A fitted model's guesses for possibly hypothetical materials (not simulated directly)

[ML-r²SCAN+rVV10] melt-quenched amorphous In–As–Se–S (17 at.% In, 6 at.% As, 67 at.% Se and 10 at.% S) (remark: a learned potential made the glass): Young's modulus E = 20.0 GPa